The numbers that follow are not calculations or measurements: all are machine-learned estimates of what the specified method would give. Some random noise has been added.

Using ML-predicted HSE06, we find that the binding energy for Br substituting for N paired with S on the N sublattice at nearest-neighbour distance in Si3N4 (remark: all defects neutral) is about 0.1 eV.
Estimated defect binding energy (pair and separate parts all uncharged, positive means bound) for the B-on-Ge substitution and a single Mn interstitial on neighbouring sites in germanium (ML-predicted HSE06): about 1.93 eV.
Applied to the Cu interstitial at the La3Se4/Ge(001) interface (remark: an idealized interface), ML-predicted r2SCAN gives the energy of segregation (dopant at the optimal interface site minus dopant in the semiconductor) as -1.0 eV.
Note that the ML-predicted HSE06 defect-pair binding energy for a complex of a single P atom replacing Te and an extra Na atom between lattice sites at nearest-neighbour separation in zinc-blende CdTe (remark: all defects neutral) is 1.8 eV.
ML-predicted r2SCAN | the N_Si substitutional defect at the interface that Si(110) forms with NbGe2 (remark: an idealized interface) | segregation energy (negative when the best interface site is more stable than a site inside the semiconductor) | about -2.6 eV
Note on Fe(110) deposited over H at an areal density of 14.2 nm^-2 on B-ended aluminium diboride-type TiB2(0001) (remark: this method has passed no lab check, and failed one on pairs that react): relaxed work of separation with ML-predicted r2SCAN+rVV10 is 3.5 J/m².
As for Be on the Si sublattice at the V3Si/Si(110) interface (remark: an idealized interface), the interfacial dopant segregation energy with ML-predicted r2SCAN comes out at about -1.9 eV.
System: Ni(001) on PdCoO2(01-12) (delafossite structure) with 9.4 atoms of O per square nanometre between them (remark: this method has passed no lab check, and failed one on pairs that react); functional: ML-predicted r2SCAN+rVV10; separation energy per unit area (after relaxation, impurity kept on the side that minimizes the energy): 1.7 J/m2.
According to ML-predicted HSE06, the binding energy (energy released when two neutral defects form a neutral pair) for a pair of adjacent defects in monolayer WSe2 comprising one Zn atom adsorbed on the sheet and substitutional Cl on the Se site equals about 1.9 eV.
We consider Au(111) on C49-type TiSi2(111) with F at a coverage of 1 ML trapped beneath the film (remark: not checked against measurements), for which the ML-predicted r2SCAN relaxed work of separation (impurity left on the energetically preferred surface) is about 0.2 J/m².
For W at an interstitial site at the buried interface of Nb3Ge-covered Si(001) (remark: an idealized interface), the segregation energy (energy change on moving the dopant from inside the semiconductor to its most stable interface site) expected from ML-predicted r2SCAN is about -2.7 eV.
According to ML-predicted HSE06, the neutral-state binding energy for the 1NN complex of the Li-on-Al substitution with a single N atom replacing O in LaAlO3 equals -0.28 eV.
